Estimated by a model fitted to DFT

Q: What does surrogate HSE06 hybrid DFT give for interstitial Be next to interstitial Na in HfO2 (Pca21)?
A: The binding energy (positive if they attract) (Be_i(-2) + Na_i(-1) → Be_i–Na_i(-3)) is 0.46 eV.